Output of a DFT surrogate for real and hypothetical materials (not simulated directly):

We ran ML-r2SCAN+rVV10 on the NbS2/1L ZrSe3 contact and found that its unrelaxed work of separation W_sep is 0.3 J/m^2.

When the (010) FrBiF4 surface (#40) is calculated with ML-r2SCAN, the VBM depth below vacuum is 6.5 eV.

We ran ML-r2SCAN+rVV10 on the (10-1) Sc4Bi2PSe surface (#10) and found that its surface energy γ is 0.7 J/m^2.

We ran ML-r2SCAN+D3 on amorphous As31Sb26Si15Te28 (remark: a learned potential made the glass) and found that its formation energy is 0.1 eV/atom.

We ran ML-r2SCAN on amorphous hafnium silicon zirconium oxide (Si/(Hf+Si+Zr) = 0.09, Zr/(Hf+Si+Zr) = 0.08) (remark: a learned potential made the glass) and found that its DC dielectric constant is 18.

When Y2Ir2Pd3 (C2/m) is calculated with ML-r2SCAN, the plasma frequency is 3.1 eV.

When K2OsO4 (potassium osmate) (#38) is calculated with ML-r2SCAN, the high-frequency relative permittivity is 3.3.

When the (100) surface of Zn3Sn2O7 (Cmc21) is calculated with ML-r2SCAN, the surface energy γ is 1.2 J/m^2.

When dilute-limit As incorporation in face-centered cubic gold is calculated with ML-r2SCAN, the solution energy relative to the elemental solute is 0.9 eV.

When the interface of InAs with In0.8125Al0.1875As0.75Sb0.25 (substrate: InAs0.3125Sb0.6875(001)) is calculated with ML-HSE06 + spin-orbit coupling (remark: this method failed a lab check), the valence band offset ΔE_v (positive if lower in In0.8125Al0.1875As0.75Sb0.25) is -0.1 eV.

We ran ML-r2SCAN on the (12-32) NbSb7S14 surface (#147) and found that its surface energy γ is 0.1 J/m^2.

We ran ML-HSE06 on Sr4Sn2TiMoO12 (#2) and found that its estimated band gap is 1.8 eV.

We ran ML-r2SCAN on a MnTa gate on a-ZrO2, interfacial oxygen 7 nm⁻² (remark: a learned potential made the glass; this method failed a lab check) and found that its WF_eff is 4.2 eV.

We ran ML-r2SCAN on SrPdPt2Ge2 (P-3m1) and found that its incompressibility is 103 GPa.

We ran ML-r2SCAN on KLiFeS2 (#67) and found that its effective mass of a hole (m*_h) is 7 m0.

We ran ML-r2SCAN+rVV10 with HSE06 band edges on an Im-3m Nb(110)/Fm-3m MgO(100) Schottky contact (remark: this method failed a lab check) and found that its Φ_Bn is 2.6 eV.

We ran ML-r2SCAN+U on La3Fe3Sc2O12 (Ia-3d) and found that its shear modulus is 65 GPa.

When the I41/amd Sn(110)/Pm-3m ZrRu(100) interface is calculated with ML-r2SCAN+rVV10 (remark: this method failed a lab check), the ideal work of separation is 3.5 J/m^2.

When the (20-1) surface of In3PbW2O11 (Cm) (from the bulk band edges) is calculated with ML-HSE06, the VBM depth below vacuum is 5.7 eV.

When the (20-21) Mg14GaNi surface (#187) is calculated with ML-r2SCAN, the surface energy γ is 0.7 J/m^2.

We ran ML-r2SCAN+rVV10 on Ca24Zn7Ga2CuTe37 (#2) and found that its incompressibility is 38 GPa.

We ran ML-r2SCAN+rVV10 on a learned potential's paths on interstitial S (S_i) diffusion in Zr4C3S (#194) (path: the easiest) and found that its activation energy for migration is 1.5 eV.

When the interface of InP0.0625As0.9375 with Al0.5Ga0.5As0.125Sb0.875 (substrate: AlSb(001)) is calculated with ML-HSE06 + spin-orbit coupling (remark: this method failed a lab check), the conduction band offset ΔE_c (positive if lower in InAs0.9375P0.0625) is 1.2 eV.

We ran ML-r2SCAN+rVV10 on amorphous Si-Y-O-N (cation ratio Si:Y = 54:46, N/(N+O) = 0.06) (remark: a learned potential made the glass) and found that its Young's modulus is 97 GPa.

When the (211) surface of Na4SrHfSn2Hg2Se11 (I-4) is calculated with ML-r2SCAN, the surface energy γ is 0.3 J/m^2.

When interstitial As in Ba7SrIn16As16 (Pmma) (in the growth that favours it most) is calculated with ML-r2SCAN with HSE06 band edges (remark: further charges may be stable), the ΔH_f (E_F = E_VBM + E_g/2) is 1.4 eV.

When Ga3Pd7Ru2PtRh (#123) is calculated with ML-r2SCAN, the formation energy from the elements is -0.2 eV/atom.

We ran ML-r2SCAN on a learned potential's paths on Mg migration by the vacancy mechanism in MgS (P63mc) (charge: 2, path: the easiest) and found that its activation energy for migration is 0.8 eV.

When the amorphous SiO2/HfO2 interface modified by an oxide layer of 75 at.% Nb and 25 at.% Te on a cation basis is calculated with ML-r2SCAN (remark: a learned potential made the glass; this method failed a lab check; the HfO2 is largely crystalline), the V_th shift is -0.48 V.

We ran ML-r2SCAN+rVV10 on the (001) surface of Ge5Te4Se (I4/m) and found that its VBM depth below vacuum is 4.5 eV.

When AgGaS (#187) is calculated with ML-r2SCAN+rVV10, the formation energy from the elements is -0.2 eV/atom.

When BaCdS2 (#26) is calculated with ML-r2SCAN+rVV10 (remark: without LO-TO splitting), the highest phonon wavenumber at q = 0 (without LO–TO splitting) is 315 cm⁻¹.